Learned estimates of DFT results (not first-principles results).

According to ML-HSE06 with spin-orbit coupling, Cs2GeS3 (C2/m) has a predicted energy band gap of 3.52 eV.

According to ML-G0W0 with spin-orbit coupling, Rb6S6U (R-3) has a predicted energy band gap of 2.87 eV.